A fitted model's guesses (not first-principles results)

cubic ScMo2 (Fd-3m, No. 227), (100) facet; ML-r2SCAN; work function φ 3.60 eV
amorphous Se oxynitride with 28% N; ML-r2SCAN (remark: a learned potential made the glass); predicted bandgap energy with band tails included 2.27 eV
interface of Al0.5Ga0.5As with Al0.375Ga0.625As0.625Sb0.375 (substrate: In0.375Al0.625As(001)); ML-HSE06 + SOC (remark: this method failed a lab check); valence band offset ΔEv (positive if lower in the second layer) -0.36 eV
Nb2NiS6 (P-3m1), (0001) surface; ML-r2SCAN+rVV10; work function φ 6.06 eV
orthorhombic ThCoC (Pmmm, No. 47); ML-r2SCAN, quasi-harmonic to first order; r2SCAN-calculated average linear thermal expansivity at T = 300 K 5.9 ppm/°C
P213 RuSi(110)/R-3m Bi2Te2S(0001) heterointerface; ML-r2SCAN+rVV10 with HSE06 band edges; valence band offset ΔEv (positive if lower in the substrate) 0.60 eV
cubic Sr18Ca6ZrPt3O32 (Fm-3m, No. 225); ML-r2SCAN+U; ε(0) 13.0
monoclinic Na3PoTe3 (P21/c, No. 14); ML-r2SCANh (remark: without LO-TO splitting); ω_max(Γ) 189 cm-1
Im-3m Nb(110) on P4/nmm LaSF(001); ML-r2SCAN+rVV10 (remark: this method failed a lab check); work of separation 1.92 J m-2
Fm-3m Mg2Si(111)/I-42d MgGeP2(110) heterointerface; ML-r2SCAN+rVV10 with HSE06 band edges; valence band offset ΔEv (positive if lower in the substrate) 0.78 eV
TiSe2 (Pbca), (001) surface, from the bulk band edges; ML-r2SCAN; valence band maximum below the vacuum level 5.52 eV
tetragonal SeRh5Al2 (I4/mmm, No. 139); ML-r2SCAN; intraband plasma frequency 3.68 eV